These calculated values have been blurred a little, so none is exact

Q: What does approximate HSE06 give for the C_N-Ge_Si complex in beta-silicon nitride?
A: The transition level below conduction band (+1/0) is 4.43 eV.

Q: What does approximate HSE06 give for the Ga_Ge-N_O complex in rutile germanium dioxide (space group P4_2/mnm) (remark: Ga_Ge–N_O(+4) may not be converged; Ga_Ge–N_O(+3) has rearranged away from the named sites)?
A: The transition level above valence band (+4/+3) is 0.8 eV.

Task: estimate the approximate HSE06 result for Al on Si's site next to Ga on Si's site in alpha-quartz SiO2 (space group P3221).
Answer: transition level above valence band (0/-1) 1.47 eV

Q: What does approximate HSE06 give for the In_Hf-Cu_i complex in monoclinic hafnium oxide (space group P2_1/c)?
A: The transition level below conduction band (+2/+1) is 4.46 eV.

Q: What does approximate r2SCAN give for Co_i diffusion in boron arsenide (space group F-43m) (zinc-blende, q = +1, unpaired electrons: 2)?
A: The migration barrier (in all three dimensions) is 2.17 eV.

Q: What does approximate r2SCAN give for Si_i diffusion in IGZO (space group P2/m) (ordered crystalline, q = +4) (remark: In r2SCAN a form with the displaced host atom further from the guest, or the host further rearranged, lies up to 0.4 eV below the lowest compact form)?
A: The migration barrier (along [0 1 0]) is 2.16 eV.

Task: estimate the approximate HSE06 result for the Al_Ga-N_O complex in beta-gallium oxide (remark: Al_Ga–N_O(+3) has rearranged away from the named sites).
Answer: binding energy (positive if they attract) (Al_Ga(0) + N_O(+3) → Al_Ga–N_O(+3)) -0.28 eV

Task: estimate the approximate HSE06 result for the Li_Be-V_O complex in wurtzite beryllium oxide (remark: some electrons of Li_Be–v_O(-4) may be the host's own; Li_Be–v_O(-4) has rearranged away from the named sites; Li_Be–v_O(-4) may not be converged; some electrons of v_O(-4) may be the host's own; v_O(-4) has rearranged away from the named sites; v_O(-4) may not be converged; the host may rearrange around v_O(-4)).
Answer: binding energy (positive if they attract) (Fermi level at the conduction band's bottom) -1.92 eV

Task: estimate the approximate HSE06 result for the Hf_Zr-La_Zr complex in baddeleyite (zirconia).
Answer: binding energy (positive if they attract) (Fermi level at the conduction band's bottom) -0.04 eV

Q: What does approximate HSE06 give for the Mg_Al-H_i complex in rhombohedral lanthanum aluminate?
A: The transition level below conduction band (+1/0) is 4.72 eV.

Task: estimate the approximate HSE06 result for the H_i-H_i complex in sapphire (alumina).
Answer: transition level above valence band (+2/0) 3.66 eV

Q: What does approximate HSE06 give for the N_O-N_O complex in cubic yttrium oxide (space group Ia-3)?
A: The transition level above valence band (+1/-2) is 3.21 eV.

Q: What does approximate HSE06 give for Mo on W's site next to a vacancy of W in 2H-WS2 (space group P63/mmc)?
A: The transition level above valence band (-1/-2) is 0.96 eV.

Task: estimate the approximate HSE06 result for the Cd_In-P_In complex in indium phosphide.
Answer: binding energy (positive if they attract) (between neutral defects) 1.31 eV

Task: estimate the approximate HSE06 result for the Sc_Hf-Ti_Hf complex in HZO (space group Pc) (ordered alloy phase).
Answer: binding energy (positive if they attract) (Sc_Hf(-1) + Ti_Hf(0) → Sc_Hf–Ti_Hf(-1)) -0.05 eV

Q: What does approximate HSE06 give for the Be_Al-Li_Al complex in aluminum nitride?
A: The binding energy (positive if they attract) (Be_Al(0) + Li_Al(0) → Be_Al–Li_Al(0)) is 0.27 eV.

Q: What does approximate HSE06 give for the C_N-Ga_i complex in gallium nitride?
A: The binding energy (positive if they attract) (C_N(-1) + Ga_i(+3) → C_N–Ga_i(+2)) is 2.14 eV.

Task: estimate the approximate HSE06 result for B on Si's site next to Ti on Hf's site in HfSiO4 (space group I41/amd).
Answer: transition level above valence band (0/-1) 1.23 eV

Q: What does approximate r2SCAN give for Ti migration by the interstitial mechanism in GaAs (space group F-43m) (zinc-blende, charge +2, unpaired electrons: 2)?
A: The migration barrier (in all three dimensions) is 1.37 eV.

Task: estimate the approximate HSE06 result for B on Ge's site next to P on Ge's site in diamond-cubic Ge (space group Fd-3m).
Answer: binding energy (positive if they attract) (between neutral defects) 1.12 eV

Q: What does approximate r2SCAN give for Ti migration by the interstitial mechanism in MgO (space group Fm-3m) (rock-salt, charge +2, unpaired electrons: 2) (remark: In r2SCAN a form with the displaced host atom further from the guest, or the host further rearranged, lies up to 0.2 eV below the lowest compact form)?
A: The migration barrier (in all three dimensions) is 1.27 eV.

Q: What does approximate r2SCAN give for Au_i diffusion in SiGe (space group F-43m) (ordered zinc-blende, q = +1)?
A: The migration barrier (in all three dimensions) is 0.81 eV.

Task: estimate the approximate HSE06 result for the O_C-O_C complex in carbon (space group Fd-3m).
Answer: binding energy (positive if they attract) (between neutral defects) 5.23 eV

Task: estimate the approximate HSE06 result for Ti on Si's site next to a vacancy of C in 4H-SiC (space group P63mc).
Answer: transition level below conduction band (0/-1) 1.17 eV

Task: estimate the approximate HSE06 result for the Nb_Sn-V_O complex in cassiterite (tin dioxide).
Answer: binding energy (positive if they attract) (between neutral defects) -0.55 eV

Task: estimate the approximate r2SCAN result for migration of the Na_Zn–V_Zn pair in zinc selenide (q = -3) (remark: The guest and the vacancy have formal charges of one sign, so they may repel, and be kept together only by the definition; In r2SCAN a form with the empty site further from the guest, or the host further rearranged, lies up to 0.2 eV below the lowest compact form; The r2SCAN search in 128 sites also met a path whose top is at only about 1.0 eV).
Answer: migration barrier (in all three dimensions) 0.87 eV

Q: What does approximate r2SCAN give for migration of the Sc_La–V_La pair in lanthanum oxide (space group P-3m1) (hexagonal, q = -3)?
A: The migration barrier (within the (0 0 1) plane) is 1.87 eV.

Q: What does approximate HSE06 give for the N_O-S_O complex in zinc oxide (remark: N_O–S_O can rearrange into a lower defect)?
A: The binding energy (positive if they attract) (between neutral defects) is 0.17 eV.

Task: estimate the approximate r2SCAN result for Ge migration by the interstitial mechanism in WSe2 (space group P63/mmc) (bulk 2H, charge +2) (remark: r2SCAN's barrier changed by -0.14 eV from the smaller supercell to the larger, so it may not be converged in the cell's size).
Answer: migration barrier (within the (0 0 1) plane) 1.03 eV

Task: estimate the approximate HSE06 result for O on As's site next to Si on Al's site in zinc-blende AlAs (space group F-43m).
Answer: transition level below conduction band (+1/0) 1.48 eV

Q: What does approximate HSE06 give for S on P's site next to S on P's site in zinc-blende GaP (space group F-43m) (remark: the host may rearrange around S_P–S_P(0))?
A: The transition level above valence band (+2/0) is 1.82 eV.

Q: What does approximate r2SCAN give for Sn migration by the vacancy mechanism in TiO2 (space group P42/mnm) (rutile, on Ti's site, paired with a vacancy of Ti, charge -4)?
A: The migration barrier (along [0 0 1]) is 1.93 eV.